Machine-learning estimates, not calculations

surrogate HSE06 predicts that Se_i with charge -2 in HfO2 (polar orthorhombic) has a migration barrier of 1.14 eV.